Approximate values: calculated results with some random noise added.

If you need the association energy (> 0 is attractive) for neutral pair from neutral constituents for a defect pair of carbon on the arsenic site and a gallium-on-arsenic antisite defect (C_As–Ga_As) in ZB GaAs, approximate HSE06 gives about 0.74 eV.
Question: For the Be-for-Al or Be-for-Ga substitution at the heterointerface of Al0.25Ga0.75N on (0001)-oriented GaN (at a coverage of 2.85 × 10¹⁴ atoms cm⁻²), what is the E(dopant in Al0.25Ga0.75N) − E(dopant in GaN) in approximate r2SCAN? Answer: about 0.10 eV.
With exchange and correlation described by approximate r2SCAN+rVV10, the reversible work per unit area to separate the interface into two free surfaces for Os(0001) deposited on ZnWO4(010) (remark: this method failed a lab check: a work of adhesion's change between two substrates) is 1.4 J/m².
For a system consisting of I4/mmm Bi2O2Se(101) on Pnma SnS(100), the approximate r2SCAN+rVV10 with HSE06 band edges valence band discontinuity ΔEv (positive if higher in Bi2O2Se) is -0.7 eV.
The approximate HSE06 result for the association energy (> 0 is attractive) for neutral pair from neutral constituents of a defect pair of sulfur on the nitrogen site and interstitial fluorine (S_N–F_i) in alpha-GaN (remark: F_i can rearrange into a lower defect) is about 2.88 eV.
Entry for the InAs/Ga0.5625Al0.4375Sb heterojunction (substrate: GaSb(001)): approximate HSE06 + spin-orbit coupling valence band discontinuity ΔEv (positive if higher in InAs) = -0.62 eV.
If approximate HSE06 is used for Sc in place of Al or Ga at the interface of AlN on GaN(0001) (2.85×10¹⁴ per cm²), the resulting E(dopant in AlN) − E(dopant in GaN) is -0.21 eV.
Entry for a defect pair of interstitial hydrogen and interstitial hydrogen (H_i–H_i) in HfO2 (Pca21): approximate r2SCAN charge-state transition level (0/+2) referenced to the VBM = about 3.08 eV.
Result for vacancy-assisted diffusion of substitutional platinum on titanium sites in hcp Ti, approximate r2SCAN level, binding energy between a solute atom and a vacancy (positive if favourable): about 0.1 eV.
This section concerns 1L-TiNBr/1L-MoS2, whose conduction band discontinuity ΔEc (positive if higher in TiNBr) in approximate r2SCAN+rVV10 with HSE06 band edges is about -1.32 eV.
The approximate r2SCAN three-dimensional migration energy for lithium hopping between interstitial positions in diamond-cubic Ge (singly positive) is about 0.15 eV.
